ML-r2SCAN with HSE06's shift predicts that amorphous Sb14Si11Te45Se30 (remark: a learned potential made the glass; this method failed a lab check) has a predicted E_Tauc of 0.91 eV.

ML-r2SCAN with HSE06's shift predicts that amorphous Ge60Ni20Zn12Hf8 oxide (remark: a learned potential made the glass; this method failed a lab check) has a predicted E_Tauc of 4.11 eV.

ML-r2SCAN with HSE06's shift predicts that a-Al₁₄.₈Lu₁₃.₃Si₅.₇Hf₄.₂O₆₂ (remark: a learned potential made the glass; this method failed a lab check) has a predicted E_Tauc of 5.83 eV.

ML-r2SCAN with HSE06's shift gives amorphous Ti89W11 oxide (remark: a learned potential made the glass; this method failed a lab check) a predicted E_Tauc of 3.95 eV.